Rough figures, taken from calculations and perturbed at random.

The approximate r²SCAN data give the band offset shift (GaP − Si) for GaP on Si(001) with Ge incorporated on Si sites at the interface (areal density 1.69 × 10¹⁴ cm⁻²) as about 0.0 eV.
Note that the approximate r²SCAN band offset shift (GaAs − Ge) for C in place of Ge at the interface of GaAs on Ge(110) (1.46×10¹⁴ per cm²) is 0.03 eV.
As for Bi in place of As at the interface of In0.5Al0.5As on In0.5Ga0.5As(001) (0.72×10¹⁴ per cm²), the shift in band alignment of In<sub>0.5</sub>Al<sub>0.5</sub>As with respect to In<sub>0.5</sub>Ga<sub>0.5</sub>As with approximate r²SCAN comes out at about 0.0 eV.
Note on the Fe-for-Al or Fe-for-Ga substitution at the heterointerface of AlN on (0001)-oriented GaN (areal density 2.85 × 10¹⁴ cm⁻²): shift in band alignment of AlN with respect to GaN with approximate HSE06 is about -0.1 eV.
Approximate r²SCAN | GaAs on Ge(001) with S incorporated on Ge sites at the interface (areal density 0.78 × 10¹⁴ cm⁻²) | band offset shift (GaAs − Ge) | about 0.22 eV
With the approximate r²SCAN functional, the band offset shift (GaAs − Ge) for GaAs on Ge(001) with Si incorporated on Ge sites at the interface (areal density 1.55 × 10¹⁴ cm⁻²) works out to -0.03 eV.
Next is In in place of Al or Ga at the interface of Al0.5Ga0.5As on GaAs(001) (1.56×10¹⁴ per cm²), where approximate r²SCAN puts the shift in band alignment of Al<sub>0.5</sub>Ga<sub>0.5</sub>As with respect to GaAs at about 0.0 eV.
The approximate r²SCAN shift in band alignment of InAs with respect to GaSb for substitutional B on the Ga site at the InAs/GaSb(001) interface (areal density 1.33 × 10¹⁴ cm⁻²) is about 0.0 eV.
In the approximate HSE06 description of substitutional Sb on the N site at the Al<sub>0.25</sub>Ga<sub>0.75</sub>N/GaN(0001) interface (areal density 2.85 × 10¹⁴ cm⁻²), the shift in band alignment of Al<sub>0.25</sub>Ga<sub>0.75</sub>N with respect to GaN is -0.16 eV.
At the approximate r²SCAN level, the shift in band alignment of AlN with respect to GaN for In in place of Al or Ga at the interface of AlN on GaN(0001) (0.71×10¹⁴ per cm²) is about -0.1 eV.
